Machine-learning estimates, not calculations

[ML-estimated HSE06] quartz (SiO2) in P3221, complex of a Mg_Si substitution and substitutional Y on the Si sublattice: defect-pair binding energy for Mg_Si(0) + Y_Si(-1) → Mg_Si–Y_Si(-1) = 2.32 eV
[ML-HSE06] monoclinic HfO2, K atom at an interstitial site beside interstitial K: binding energy evaluated at the conduction band's bottom = 0.29 eV
[ML-estimated HSE06] alpha-Al2O3 in R-3c, V_Al-C_i complex: energy gain upon v_Al(-3) + C_i(0) → v_Al–C_i(-3) = 1.16 eV
[surrogate HSE06] wurtzite AlN, Be_Al substitution paired with Sc at an Al site: reaction energy gain for Be_Al(-1) + Sc_Al(0) → Be_Al–Sc_Al(-1) = 0.1 eV
[ML-predicted HSE06] monoclinic ZrO2, Si replacing a Zr atom beside Ge at a Zr site: charge-conserving binding energy for Ge_Zr(+1) + Si_Zr(+1) → Ge_Zr–Si_Zr(+2) = 0.43 eV
[ML-HSE06] 4H-SiC, Sc substituting for Si with one Be atom in place of a host C atom as its nearest neighbour: binding energy of the +3 complex = 2.11 eV
[ML-HSE06] β-Si3N4, Ca on Si's site next to interstitial C: binding energy associated with Ca_Si(-1) + C_i(+1) → Ca_Si–C_i(0) = 2.72 eV
[surrogate HSE06] InGaZnO4 in P2/m, Mg_In-Sn_In complex, an ordered alloy: binding energy (positive if they attract) (Mg_In(0) + Sn_In(+1) → Mg_In–Sn_In(+1)) = 0.03 eV
[estimated HSE06] zinc-blende GaP in F-43m, Se_P-Si_Ga complex: defect-pair binding energy for Se_P(+1) + Si_Ga(+1) → Se_P–Si_Ga(+2) = -0.62 eV
[ML-estimated HSE06] antiferrodistortive SrTiO3, arsenic atom occupying a strontium site next to substitutional tellurium on the oxygen sublattice: binding energy (positive if they attract) (Fermi level at the conduction band's bottom) = 0.93 eV